Estimated by a model fitted to DFT

P63/mmc Ru(10-11) on Cmcm Fe3Al2Si4(001) by ML-predicted r2SCAN+rVV10 => interfacial work of separation 5.21 J/m²
Sb2Te (0001) [P-3m1] on a CuAl2 (110) [I4/mcm] substrate by ML-predicted r2SCAN+rVV10 => interfacial work of separation 0.75 J/m²
IrGe4 (0001) [P3_121] on a WS2 (0001) [P6_3/mmc] substrate by ML-predicted r2SCAN+rVV10 (remark: this method failed a lab check: work of separation) => interfacial work of separation 0.57 J/m²
Rb2O (111) [Fm-3m] on a SiO2 (10-11) [P3_221] substrate by ML-predicted r2SCAN+rVV10 => interfacial work of separation 1.03 J/m²
HfB2 (10-11) [P6/mmm] on a Nb3Ge (110) [Pm-3n] substrate by ML-predicted r2SCAN+rVV10 => interfacial work of separation 4.37 J/m²
Fm-3m HfC(100) on P21/c MoO2(010) by ML-predicted r2SCAN+rVV10 => interfacial work of separation 1.26 J/m²
Ir (111) [Fm-3m] on a CaAgAs (0001) [P-62m] substrate by ML-predicted r2SCAN+rVV10 (remark: this method failed a lab check: work of separation) => interfacial work of separation 1.84 J/m²
P63mc PbI2(0001) [4H polytype] on I4/m CsAgO(100) by ML-predicted r2SCAN+rVV10 => interfacial work of separation 0.16 J/m²